Machine-learning estimates.

BaHfMg9Se5S7 (Amm2) (carriers: both) was studied in ML-HSE06 with spin-orbit coupling where it matters, averaged at 300 K, over all directions, where its mean hole mass in HSE06 equals 0.86 mₑ.
Within ML-r2SCAN+U, Na<sub>6</sub>Mn<sub>2</sub>GaO<sub>3</sub>F<sub>7</sub> (P3m1) is found to have a hole mass of 10.6 m_e.